crystal & space group & method & result \\
\hline
KBa₃Na₃Mg₉In₂Ge₆ & P3m1, No. 156 & ML-DFT-r2SCAN & interband ε2 (5 eV) 4.49 \\
Sr₂AuIn₇ & P4̄m2, No. 115 & ML-DFT-r2SCAN & mean interband ε2 from 800 to 2500 nm 28.9 \\
RuGe₄P₄ & P1, No. 1 & ML-r²SCAN shifted to the HSE06 gap & birefringence at 589 nm 0.28 \\
Cs₂K₅Mo₃O₁₃ & P2/c, No. 13 & ML-r²SCAN+U & largest atomic moment 0.70 μB \\
LuAlCrO6 & P42nm & ML-DFT-r2SCAN & electron density of states mass 3.7 m_e \\
cobalt(0001) coating on Mo-ended cubic perovskite-type strontium molybdate(IV) (001) & - & ML-r²SCAN+rVV10 & spacing 2.00 Å \\
Gd₁₅Bi₁₆InO₄₈ & R3, No. 146 & ML-DFT-r2SCAN & Young's modulus 84 GPa \\
ThRuH6 & R-3m & ML-DFT-r2SCAN & electron mass (in the ab plane) 0.91 m_e \\